README: all listed values are machine-learned estimates of what the stated method would give and should not be cited as calculations or measurements. Some random noise has been added.

Surrogate HSE06 interstitial binding energy (relative to the existing neutral cluster and a distant neutral interstitial, positive if bound) for the defect in diamond-cubic Ge (Fd-3m) made by adding fluorine at an interstitial site to a dopant-vacancy complex of composition In3V: 2.1 eV.
System: tantalum at an interstitial site bound to a monovacancy with four Sn substituted in its first shell in silicon-I (remark: all defects neutral); functional: surrogate HSE06; interstitial-to-cluster binding energy: about 1.4 eV.
The surrogate HSE06 functional places the binding energy of the complex (neutral defects, energy released on pairing) for the cobalt–chromium complex (Co_Si–Cr_i) in zincblende GeSi (F-43m, cubic, an ordered alloy) at about 2.2 eV.
For reference, the surrogate HSE06 Eb (isolated defects minus complex) for neutral defects for Bi on Si's site next to Pd on Si's site in zinc-blende SiGe (F-43m, an ordered alloy) is 1.39 eV.
For an interstitial cobalt atom attached to a monovacancy with four C substituted in its first shell in diamond cubic Si (Fd-3m) (remark: all defects neutral), surrogate HSE06 gives the incremental interstitial binding energy as 1.5 eV.
